Estimated by a model fitted to DFT

{"formula": "4H-silicon carbide", "case": "complex formed by a carbon monovacancy and an interstitial manganese atom", "xc": "ML-HSE06", "remark": "shallow levels aren't counted", "trap level Et − Ev (−1/0) [eV]": 2.48}
{"formula": "monoclinic zirconia", "case": "complex formed by sodium on the zirconium site and niobium on the zirconium site", "xc": "ML-HSE06", "binding energy ((Na_Zr-Nb_Zr)⁰ from Na_Zr⁻¹ + Nb_Zr⁺¹, energy cost of separating the pair) [eV]": 0.38}
{"formula": "alpha-alumina", "case": "complex formed by nitrogen on the oxygen site and tin on the aluminum site", "xc": "estimated HSE06", "binding energy (Fermi energy at the valence band edge, energy cost of separating the pair) [eV]": -1.3}
{"formula": "polar orthorhombic hafnium oxide", "sg": "Pca2₁", "case": "complex formed by indium on the hafnium site and lanthanum on the hafnium site", "xc": "ML-HSE06", "binding energy (neutral pair from neutral constituents, energy cost of separating the pair) [eV]": 0.91}
{"formula": "β-gallium oxide", "case": "complex formed by arsenic on the gallium site and zinc on the gallium site", "xc": "ML-HSE06", "remark": "shallow levels aren't counted", "trap level Et − Ev (+1/+2) [eV]": 0.32}
{"formula": "diamond cubic Si", "sg": "Fd-3m", "case": "Ga on Si's site next to interstitial Cl", "xc": "surrogate HSE06", "binding energy (neutral pair from neutral constituents, energy cost of separating the pair) [eV]": 1.84}